Values estimated by a neural network for known or invented materials (not simulated directly).

| Compound | Space group | Functional | Electron effective mass m* [m_0] |
|---|---|---|---|
| CsVCl2F2 | Cmmm, No. 65 | ML-r2SCAN+U | 19.3 |
| Mg2Sc2O5 | P4/mmm, No. 123 | ML-r2SCAN meta-GGA | 0.64 |
| TlAg3PdPbF12 | P63mc | ML-r2SCAN meta-GGA | 6.0 |
| KHgAlF6 | Imma, No. 74 | ML-r2SCAN meta-GGA | 0.79 |
| C9H5N3O | P-1, No. 2 | ML-r2SCAN+rVV10 | 4.7 |
| PbGe2I6 | R-3m, No. 166 | ML-r2SCAN+rVV10 | 0.37 |
| Rb2YAcSe4 | P2/m | ML-r2SCAN+rVV10 | 0.59 |
| Na3Mg2Co3F13 | P-1 | ML-r2SCAN meta-GGA | 35 |
| Cs2K2Zn3In2As8 | Pccm | ML-r2SCAN meta-GGA | 0.33 |
| K2CeYTe4 | P2/m | ML-r2SCAN+rVV10 | 6.6 |
| Hf2Cu2GaBi | I-42d | ML-r2SCAN meta-GGA | 0.49 |
| NaGa(PO4)F | C2/c, No. 15 | ML-r2SCAN meta-GGA | 0.47 |